Estimated by a model fitted to DFT

crystal & method & remark & work per unit area to separate the interface into two free surfaces [J m-2] \\
\hline
film of TaRu (101) on PrMg$_{2}$ (100) & surrogate r²SCAN+rVV10 & - & 2.86 \\
film of NbGe$_{2}$ (10-10) on NdN (100) & surrogate r²SCAN+rVV10 & this method failed a lab check: work of separation & 1.8 \\